# Approximate values from a learned model for real and hypothetical materials (not simulated directly)

According to ML-DFT-r2SCAN, Ba3CrS5 (P6_3/mcm) has a resistivity ρ at 300 K of 79 micro-ohm cm.

According to ML-DFT-r2SCAN, Te7Ni3 (P6_3mc) has a resistivity ρ at 300 K of 75 micro-ohm cm.

At the ML-PBEsol + SOC level, Pd6RhSb2 (P-62m) shows a resistivity ρ at 300 K of 31.8 micro-ohm cm.

According to ML-DFT-r2SCAN, NaCd12In (Ima2) has a resistivity ρ at 300 K of 19.0 micro-ohm cm.

At the ML-DFT-r2SCAN level, Pd2TiAl (Fm-3m) shows a resistivity ρ at 300 K of 85 micro-ohm cm.

At the ML-DFT-r2SCAN level, Sr2PtIn3 (Cm) shows a resistivity ρ at 300 K of 35.7 micro-ohm cm.

According to ML-DFT-r2SCAN, Cr3N4 (P-3m1) has a resistivity ρ at 300 K of 30.7 micro-ohm cm.

According to ML-PBEsol + SOC, Ca2IrAgN (P4/mmm) has a resistivity ρ at 300 K of 10.3 micro-ohm cm.

According to ML-DFT-r2SCAN, NbBi (P4/nmm) has a resistivity ρ at 300 K of 47 micro-ohm cm.

At the ML-PBEsol + SOC level, ThAu2P2 (C2/m) shows a resistivity ρ at 300 K of 62 micro-ohm cm.

At the ML-DFT-r2SCAN level, BaNi2Si (R-3m) shows a resistivity ρ at 300 K of 15.2 micro-ohm cm.

According to ML-PBEsol + SOC, Hf2Sc7Ti2C2N8 (R3) has a resistivity ρ at 300 K of 16.8 micro-ohm cm.

According to ML-DFT-r2SCAN, ErCrB4 (I4_132) has a resistivity ρ at 300 K of 45.3 micro-ohm cm.

According to ML-DFT-r2SCAN, LaPt3Al2 (P63/mmc) has a resistivity ρ at 300 K of 14.9 micro-ohm cm.

According to ML-DFT-r2SCAN, Sc2SnTe5 (I4/mmm) has a resistivity ρ at 300 K of 66 micro-ohm cm.

According to ML-DFT-r2SCAN, Ca8AgAu2 (Cm) has a resistivity ρ at 300 K of 37.4 micro-ohm cm.

According to ML-DFT-PBEsol, Y3Al3CoBMo3C3 (P-6) has a resistivity ρ at 300 K of 74 micro-ohm cm.

At the ML-DFT-r2SCAN level, Ac2Ga3Al5 (P4mm) shows a resistivity ρ at 300 K of 25.4 micro-ohm cm.

At the ML-DFT-PBEsol level, U4NiO12 (Im-3m) shows a resistivity ρ at 300 K of 54 micro-ohm cm.

At the ML-DFT-PBEsol level, Eu5Al4Ga6Si10 (P4/mmm) shows a resistivity ρ at 300 K of 42.4 micro-ohm cm.

According to ML-DFT-r2SCAN, TiMo2C2 (C2/c) has a resistivity ρ at 300 K of 44.7 micro-ohm cm.

At the ML-DFT-r2SCAN level, Nb4SiSb14C4 (Cmcm) shows a resistivity ρ at 300 K of 71 micro-ohm cm.

According to ML-DFT-r2SCAN, Sr2CaSn2N2 (P21/m) has a resistivity ρ at 300 K of 36.5 micro-ohm cm.

At the ML-DFT-r2SCAN level, TiNb2C2 (C2/c) shows a resistivity ρ at 300 K of 50 micro-ohm cm.